At the ML-DFT-r2SCAN level, CaRuRhP2 (I-4m2) shows an average interband dielectric loss factor ε″ over the 800–2500 nm band of 20.7.

According to ML-r2SCAN+rVV10, CaAsP2 (R3m) has an average interband dielectric loss factor ε″ over the 800–2500 nm band of 1.4.

According to ML-DFT-r2SCAN, Mg8Pt2In3 (Cmmm) has an average interband dielectric loss factor ε″ over the 800–2500 nm band of 50.2.

At the ML-DFT-r2SCAN level, La8CuMg2 (C2/m) shows an average interband dielectric loss factor ε″ over the 800–2500 nm band of 53.4.

According to ML-DFT-r2SCAN, TaCa3 (Pmmn) has an average interband dielectric loss factor ε″ over the 800–2500 nm band of 30.3.

At the ML-DFT-r2SCAN level, SbTi2V (P4/mmm) shows an average interband dielectric loss factor ε″ over the 800–2500 nm band of 31.5.

At the ML-DFT-r2SCAN level, CaMg2Co2 (I4/mmm) shows an average interband dielectric loss factor ε″ over the 800–2500 nm band of 28.3.

At the ML-DFT-r2SCAN level, Mg4La2Ag5 (P2/m) shows an average interband dielectric loss factor ε″ over the 800–2500 nm band of 45.8.

At the ML-DFT-r2SCAN level, Ba4Ga16Ir9Rh3 (Immm) shows an average interband dielectric loss factor ε″ over the 800–2500 nm band of 30.8.

At the ML-DFT-r2SCAN level, ThZr2V3Co2Ge6 (I4/mmm) shows an average interband dielectric loss factor ε″ over the 800–2500 nm band of 30.6.

According to ML-DFT-r2SCAN, TiInAl (Cmcm) has an average interband dielectric loss factor ε″ over the 800–2500 nm band of 32.2.

At the ML-DFT-r2SCAN level, Co8Ni23Cu (P4/mmm) shows an average interband dielectric loss factor ε″ over the 800–2500 nm band of 35.8.

At the ML-DFT-r2SCAN level, Hf2PdN (P63/mmc) shows an average interband dielectric loss factor ε″ over the 800–2500 nm band of 31.8.

At the ML-DFT-r2SCAN level, HfIrInC (P-3m1) shows an average interband dielectric loss factor ε″ over the 800–2500 nm band of 27.0.

According to ML-DFT-r2SCAN, BaCaAuIn (F-43m) has an average interband dielectric loss factor ε″ over the 800–2500 nm band of 25.4.

According to ML-DFT-r2SCAN, Zr3RhCu2Zn2Al (Amm2) has an average interband dielectric loss factor ε″ over the 800–2500 nm band of 34.5.